Estimated by a model fitted to DFT

estimated r2SCAN+rVV10 run on orthorhombic LiC (101) deposited on cubic Na2S (111) finished: work of separation per unit area = 0.37 J m-2
estimated r2SCAN+rVV10 run on cubic TbTe (100) deposited on cubic FeRh (110) finished: work of separation per unit area = 2.03 J m-2
estimated r2SCAN+rVV10 run on cubic CaF2 (111) deposited on orthorhombic BeO2H2 (001) finished: work of separation per unit area = 0.38 J m-2
estimated r2SCAN+rVV10 run on cubic LiF (100) deposited on tetragonal Cu2CdGeTe4 (001) finished: work of separation per unit area = 0.24 J m-2